Properties predicted by machine learning for known or invented materials (not first-principles results):

Formula  Functional  Result
single-layer ZrS3 contacted by Ag(110)  ML-r2SCAN+rVV10  energy per unit area to separate the interface into unrelaxed slabs 0.76 J/m^2
Ge2Sb2Te5(0001)/SrCuAs(11-20) junction, coincidence cell 2  ML-r2SCAN+rVV10 with HSE06 band edges  valence band offset (Ge2Sb2Te5 relative to SrCuAs) -0.41 eV